Properties predicted by machine learning for real and hypothetical materials (not first-principles results):

When MnPbSnBe (130) in Cmcm is calculated with an ML model of the study of adsorption in HSE06+D4 (starting from r2SCAN's structures), the adsorption energy of H2O by HSE06+D4 is -0.7 eV.